# Learned estimates of DFT results for materials that may not exist

interface between Ni₃Si and InAlAs₂ (110)
functional: ML-r²SCAN with HSE06 band edges
remark: this method failed a lab check
n-SBH: 0.5 eV